Calculated results with some random noise added

## monoclinic HfO2 [P21/c], vacancy on the Hf sublattice directly beside the W-on-Hf substitution
approximate HSE06 results
remark: the host may rearrange around W_Hf–v_Hf(+1); W_Hf–v_Hf can rearrange into a lower defect
transition level above valence band (+1/-2): 1.27 eV